Estimated by a model fitted to DFT

wurtzite AlN (P63mc), C on Al's site next to Ga on Al's site by surrogate HSE06 (remark: shallow levels aren't counted) => (-3/-1) thermodynamic transition level above the valence band edge 5 eV
2H-WS2 (P63/mmc), Be on W's site next to Sc on W's site by surrogate HSE06 => binding energy of the complex for Fermi energy at the valence band edge (isolated defects minus complex) 0.91 eV
hexagonal boron nitride, (Si<sub>B</sub> + Nb<sub>B</sub>) complex by ML-HSE06 (remark: shallow levels aren't counted) => (0/+1) thermodynamic transition level above the valence band edge 3.21 eV
monoclinic zirconia (No. 14), (Si<sub>Zr</sub> + Al<sub>Zr</sub>) complex by ML-HSE06 (remark: shallow levels aren't counted) => (-1/0) thermodynamic transition level above the valence band edge 1.01 eV
diamond-cubic silicon (No. 227), diffusion of interstitial Sc, 1+ charge state by ML-estimated HSE06 => migration barrier 1.63 eV
rock-salt magnesium oxide (No. 225), vacancy-mediated Cl diffusion on the O sublattice, 1+ charge state by ML-predicted r²SCAN => migration barrier 4.62 eV
bixbyite indium oxide, (Sb<sub>In</sub> + S<sub>O</sub>) complex by surrogate HSE06 (remark: shallow levels aren't counted) => (+2/+4) thermodynamic transition level above the valence band edge 0.88 eV
beta-gallium oxide (No. 12), (La<sub>Ga</sub> + Al<sub>Ga</sub>) complex by surrogate HSE06 => binding energy of the complex for Fermi energy at the conduction band edge (isolated defects minus complex) 0.06 eV
LaAlO3 (R-3c), Ta migration by the interstitial mechanism, rhombohedral, charge +5 by estimated r²SCAN => migration barrier 3.16 eV
ZB gallium arsenide, (As<sub>i</sub> + Mn<sub>Ga</sub>) complex by ML-estimated HSE06 => binding energy of the complex for Fermi energy at the conduction band edge (isolated defects minus complex) 0.57 eV
BAs (F-43m), Sb migration by the interstitial mechanism, zinc-blende, charge 0 by surrogate r²SCAN => migration barrier 1.36 eV
4H-silicon carbide (No. 186), diffusion of interstitial Bi, 1+ charge state by ML-estimated HSE06 => migration barrier 2.08 eV